a-NbTiOxNy (Nb:Ti = 50:50, O:N = 58:42) by ML-r²SCAN+rVV10 (remark: a learned potential made the glass) -> density 4.7 g/cm³
CdIn4Sb4Te (11-20) in R3m by ML-r²SCAN+rVV10 -> ionization energy 4.9 eV
Ag2HgSnTeSe3 in Cm, neutral Ag vacancy (VAg), in the silver-rich limit by ML-r²SCAN+rVV10 -> defect formation energy 0.4 eV
Bi5TiNbWO15 in C2 by ML-DFT (r2SCAN) -> estimated band gap 2.7 eV
SrY4Se5 in I4/mmm by ML-hybrid DFT (HSE06) -> estimated band gap 0.0 eV
monolayer Sb2Te3 on VN(100) by ML-r²SCAN+rVV10 with HSE06 band edges (remark: this method failed a lab check) -> electron barrier -0.3 eV
interface between OsB2 and Cd2SeTe(001) by ML-DFT (r2SCAN) -> interface energy 1.7 J/m²
Ca3Mg3Ni3Bi3As in I-4m2, (116) surface by ML-DFT (r2SCAN) -> surface energy 0.8 J/m2